{"compound": "SnS2 (0001) (P-3m1)/Cu3ZrSe4 (100) (P-43m)", "method": "ML-r2SCAN+rVV10", "remark": "this method failed a lab check", "work of separation W_sep [J m-2]": 0.50}
{"compound": "Sr0.64Al0.19Si0.17O1.27 glass", "method": "ML-hybrid DFT (HSE06)", "remark": "a learned potential made the glass", "estimated band gap including tail states [eV]": 4.60}
{"compound": "hexagonal CuAlO2 (copper aluminum dioxide)", "space_group": "P6_3/mmc, No. 194", "system": "hydrogen interstitial", "method": "ML-DD-RSH-CAM", "remark": "further charges may be stable", "charge-state transition level (+/0) referenced to the VBM [eV]": 1.14}
{"compound": "hexagonal strontium tin nitride SrSnN2", "space_group": "P6_3/mmc, No. 194", "system": "(10-13) face", "method": "ML-DFT (r2SCAN)", "surface energy σ [J m-2]": 0.85}
{"compound": "monoclinic H2KMg3O12P3", "space_group": "C2/c, No. 15", "method": "ML-r2SCANh", "remark": "without LO-TO splitting", "highest-frequency Γ mode without LO–TO splitting [cm⁻¹]": 2939}
{"compound": "monoclinic FSSbSeTe", "space_group": "P2_1/c, No. 14", "method": "ML-HSE06+D3", "estimated band-gap energy [eV]": 1.05}
{"compound": "K2WSe4", "space_group": "I-42m", "system": "(101) surface", "method": "ML-r2SCAN+rVV10", "VBM depth below vacuum [eV]": 4.97}
{"compound": "Ru", "space_group": "P63/mmc", "system": "dilute Co solute", "method": "ML-DFT (r2SCAN)", "enthalpy of solution from the pure element [eV]": 0.57}
{"compound": "trigonal zirconium titanium platinum nitride ZrTiPtN", "space_group": "P-3m1, No. 164", "system": "neutral vacant zirconium site, Zr-rich", "method": "ML-DFT (r2SCAN)", "defect formation enthalpy ΔHf [eV]": 3.73}
{"compound": "Pm-3m BaMoO3(110) on R-3m MgCN2(01-12)", "method": "ML-r2SCAN+rVV10", "remark": "this method failed a lab check", "work of separation W_sep [J m-2]": 0.92}
{"compound": "YPt2 (100) (Fd-3m)/SrCaGe (001) (Pnma)", "method": "ML-r2SCAN+rVV10", "remark": "this method failed a lab check", "work of separation W_sep [J m-2]": 2.04}
{"compound": "K2Ca(SO4)2", "space_group": "R-3m", "system": "(0001) surface", "method": "ML-DFT (r2SCAN)", "surface energy σ [J m-2]": 0.33}